CaInSbTe (Pmn21) (carriers: holes) was studied in ML-HSE06 with spin-orbit coupling where it matters, averaged at 300 K, over all directions, where its mean hole mass in HSE06 equals 0.297 mₑ. Within ML-r2SCAN+rVV10, Y6Ir2AuTe3 (100) (Pmmm) is found to have a work function of 3.79 eV. the interface of β-Al0.5Ga1.5O3 with β-Al0.75In0.25GaO3, coherently strained to (010)-oriented β-In0.25Ga1.75O3 was studied in an ML model of a dielectric-dependent hybrid with spin–orbit coupling (remark: this method failed a lab check), where its hole barrier from the first layer into the second equals 0.07 eV. Within ML-r2SCAN+rVV10 with HSE06 band edges, monolayer BiOI on Rh(110) (remark: this method failed a lab check) is found to have an electron barrier of -0.43 eV.